ML estimates (not simulated directly):

orthorhombic BaPd₅As₃ (barium palladium arsenide) [Cmcm]
functional: ML-DFT-r2SCAN
plasma frequency: 2.60 eV